compound & symmetry & case & functional & median free path (heat carriers) [nm] \\
\hline
trigonal Ge3TeSe2 & P3m1, No. 156 & at 300 K & ML-r²SCAN & 8.1 \\